Estimated by a model fitted to DFT

monoclinic HfO2, Nb at a site normally held by Hf in the first coordination shell of Li at an interstitial site
functional: ML-predicted HSE06
remark: shallow levels aren't counted
position of the -1/-2 level above the VBM: 5.66 eV

ZnTe (F-43m), Se_Te–V_Te pair, q = 0, zinc-blende
functional: ML-estimated r2SCAN
migration barrier: 1.99 eV